B4Co7MoNb2Ta2 (P4/mmm, No. 123) by ML-r2SCAN → E_f -0.39 eV/atom
LiCrSiO4 (Pnma) by ML-r2SCAN → mean κ_lat at 300 K with no phonon–isotope scattering (r2SCAN phonon BTE) 9.8 W/(m K)
Pd (Fm-3m), dilute Ge solute by ML-r2SCAN → heat of solution with respect to the pure elemental solute -1.45 eV
Bi(0001) on AlF3(01−12) (rhombohedral trifluoride structure) by ML-r²SCAN+rVV10 with HSE06 band edges → n-type Schottky barrier 1.71 eV